Approximate values: calculated results with some random noise added.

Turning to Rh-vacancy-assisted migration of Rh-site Co in Rh, the approximate r2SCAN energy of vacancy formation amounts to about 1.8 eV.
For a Σ5(310) grain boundary in Cu, second form, with C in hole 2, we find the approximate r2SCAN mean segregation energy ΔE_seg per point defect to be -0.8 eV.
The predicted Ev(Mo0.25W0.75Te2) - Ev(WTe2) for the 2D heterostructure WTe2/W0.75Mo0.25Te2 (remark: this method failed a lab check: barrier for holes), using approximate r2SCAN+rVV10 with HSE06 band edges, is about 0.0 eV.
Here the Em (3D, upper bound) for Ga diffusing interstitially in Al2O3 (C2/m, θ-phase, 3+ charge state) is given by approximate r2SCAN as about 1.27 eV.
Question: For a Σ11(113) grain boundary in Rh with B in hole 1 and H in hole 2, what is the mean segregation energy ΔE_seg per point defect in approximate LDA (Quantum ESPRESSO, on a learned potential's structure)? Answer: about -0.66 eV.
As for the 2D heterostructure SnSe2/W0.75Mo0.25S2 (remark: this method failed a lab check: barrier for holes), the Ev(Mo0.25W0.75S2) - Ev(SnSe2) with approximate r2SCAN+rVV10 with HSE06 band edges comes out at 0.6 eV.
Result for Mn replacing Ga in GaN, approximate r2SCAN level, acceptor level (0/1-) above Ev: 1.24 eV.
The approximate r2SCAN prediction for the E(impurity at interface) − E(impurity in bulk Si) of the Si0.5Ge0.5/Si(001) heterostructure with an interfacial Ge or Si atom replaced by P (at a coverage of 1.69 × 10¹⁴ atoms cm⁻²) (remark: the alloy is an ordered stand-in) is about 0.02 eV.
Result for S_As at the In0.5Al0.5As/In0.5Ga0.5As(001) interface (at a coverage of 0.72 × 10¹⁴ atoms cm⁻²), approximate r2SCAN level, interfacial segregation energy relative to bulk In0.5Ga0.5As: about 0.07 eV.
The value we adopt for the approximate r2SCAN (Ansatz, unrelaxed) electron barrier height shift of S for Si in plane 2 (site 1, with 3 Ge and 1 Si as neighbours) at a contact of amorphous Ti0.50(Si,Ge)0.50 on Si0.5Ge0.5, sample 11 is about -0.79 eV.
The interfacial segregation energy relative to bulk Al0.25Ga0.75N that approximate HSE06 assigns to S_N at the Al0.25Ga0.75N/GaN(0001) interface (at a coverage of 2.85 × 10¹⁴ atoms cm⁻²) is -0.11 eV.
